# Approximate values from a learned model for possibly hypothetical materials (not first-principles results)

We ran ML-DFT (r2SCAN) on TlNi2Te2 (thallium nickel telluride) (No. 139) and found that its shear modulus is 17.1 GPa.
When BaYFe3O7 (barium yttrium iron oxide) (No. 35) is calculated with ML-r2SCAN+U, the shear modulus is 40.9 GPa.
We ran ML-DFT (r2SCAN) on Ga3In2Sb2 (gallium indium antimonide) (No. 12) and found that its shear modulus is 14.0 GPa.
When the Ca-La-Ir compound Ca3LaIr2 (No. 12) is calculated with ML-DFT (r2SCAN), the shear modulus is 17.6 GPa.